Crystal, Space group, System, Theory, Result
(1 1 1)-oriented strontium hydride surface, "Pa-3, no. 205", from the bulk band edges, ML-r2SCAN meta-GGA, ionization potential 4.65 eV
Ho(OH)2Cl, "P21/m, no. 11", -, ML-r2SCAN+rVV10, incompressibility 64 GPa